- KYCu₂P₂ (P3̄m1): ML-r2SCAN+rVV10 v_m 3.5 km/s
- TlRaF₃ (I4/mcm): ML-r2SCAN shifted to the HSE06 gap direct absorption onset at α = 1 μm⁻¹ 5.0 eV
- AuIn₅ (Cmmm): ML-r2SCAN meta-GGA E_coh 2.6 eV atom⁻¹
- RbIn₅N₆ (R3̄m): ML-r2SCAN meta-GGA E_coh 3.4 eV atom⁻¹
- Ti₂SbTe₃ (Immm): ML-r2SCAN+rVV10 reflectance at a wavelength of 633 nm 49 %
- Ca₂Pt₃RhAl₄ (I4mm): ML-r2SCAN meta-GGA minimum unscreened plasma frequency 3.8 eV
- PdNi₃Nb (Pm3̄m): ML-r2SCAN meta-GGA root mean square (RMS) electron velocity on the Fermi surface 2.7 ×10⁵ m/s
- Rh5Mg2Y (Pbam): ML-r2SCAN meta-GGA imaginary dielectric function ε_2(633 nm) 24
- CaAu₁₁Zn (C2/m): ML-r2SCAN meta-GGA product of resistivity and mean free path 16 ×10⁻¹⁶ Ω m²
- AlPS₄ (C2/m): ML-r2SCAN and r2SCAN+rVV10 ionic part of the relative permittivity 2.7
- SrAg₂Ga₆ (Immm): ML-r2SCAN meta-GGA magnetic moment 0.00 μB per atom
- Ga₃Co (P4/mmm): ML-r2SCAN meta-GGA smallest eigenvalue of the unscreened plasma frequency tensor 4.0 eV